amorphous Al94Pb6 oxide | ML-r2SCAN+rVV10 (remark: a learned potential made the glass) | density 3.60 g/cm³